Surrogate-model predictions

Fd-3m LaRh2(111) on Pm-3m HfRu(111) was studied in surrogate r2SCAN+rVV10, where its separation work equals 3.39 J m⁻².

Within surrogate r2SCAN+rVV10, ScAlN$_{2}$(110) [Pmc2$_{1}$] [wurtzite (10-10)] with a MoC(11-20) [P-6m2] overlayer (remark: this method failed a lab check: work of separation) is found to have a separation work of 3.53 J m⁻².

Within surrogate r2SCAN+rVV10, K$_{3}$P(0001) [P6$_{3}$/mmc] with a ZrSi(001) [Cmcm] overlayer (remark: this method failed a lab check: work of separation) is found to have a separation work of 0.69 J m⁻².

Within surrogate r2SCAN+rVV10, Mg$_{2}$NF(001) [I4$_{1}$/amd] with a Ni$_{3}$Se$_{2}$(10-11) [R32] overlayer (remark: this method failed a lab check: work of separation) is found to have a separation work of 1.29 J m⁻².